Estimates for ideal, clean interfaces

## Im-3m Ta(110) on Pm-3m SrTiO3(110)
ML-r2SCAN+rVV10 results
remark: this method failed a lab check: work of separation
separation work: 2.21 J m⁻²

## bcc W(110)/NaMgF₃(010)
ML-r2SCAN+rVV10 results
remark: this method failed a lab check: work of separation
separation work: 0.81 J m⁻²

## PbTi₃O₇(100)/Ta₃N₅(001)
ML-r2SCAN+rVV10 results
separation work: 1.78 J m⁻²

## P63/mmc Tm(10-11) on P21/m Pt6Si5(001)
ML-r2SCAN+rVV10 results
separation work: 4.27 J m⁻²

## I-42d CuGaS2(101) on Fm-3m CdF2(110)
ML-r2SCAN+rVV10 results
separation work: 1.05 J m⁻²

## Pnma Ni2Ge(100) on Pm-3m LuPd(100)
ML-r2SCAN+rVV10 results
separation work: 3.4 J m⁻²

## FeAl₆(001)/Cu₂HgSiTe₄(103)
ML-r2SCAN+rVV10 results
remark: this method failed a lab check: work of separation
separation work: 1.54 J m⁻²

## TaRu(110)/KAs(001)
ML-r2SCAN+rVV10 results
remark: this method failed a lab check: work of separation
separation work: 0.74 J m⁻²

## ScS(100)/AlGaAs₂(100) [zincblende (110)]
ML-r2SCAN+rVV10 results
remark: this method failed a lab check: work of separation
separation work: 0.73 J m⁻²

## RuO₂(100)/CsS(101)
ML-r2SCAN+rVV10 results
remark: this method failed a lab check: work of separation
separation work: 0.52 J m⁻²

## I41/amd YSi2(001) on Pnma SrNbO3(101)
ML-r2SCAN+rVV10 results
separation work: 2.32 J m⁻²

## VB(010)/NbSe₂(0001)
ML-r2SCAN+rVV10 results
separation work: 2.85 J m⁻²

## Ti₂O₃(0001)/HfH₂(101)
ML-r2SCAN+rVV10 results
separation work: 1.63 J m⁻²

## Zr₃AlN(021)/ZnSiN₂(010)
ML-r2SCAN+rVV10 results
remark: this method failed a lab check: work of separation
separation work: 3.07 J m⁻²

## PdTe₂(0001)/WSi₂(110)
ML-r2SCAN+rVV10 results
separation work: 1.46 J m⁻²

## CaSe(100)/BeTe(100)
ML-r2SCAN+rVV10 results
separation work: 0.84 J m⁻²